Estimates from a network trained on simulations (not calculations):

ML-r2SCAN+U run on MgCu₂La₂O₆ (110) (I4/mmm), from the bulk band edges finished: IP = 5.01 eV
ML-r²SCAN run on MgZrN2 (P2/c), (111) surface, from the bulk band edges finished: IP = 4.30 eV